Estimated by a model fitted to DFT

Within ML-predicted r2SCAN, Hf migration by the interstitial mechanism in ZnS [F-43m] (zinc-blende, charge +2) is found to have a diffusion barrier of 1.4 eV.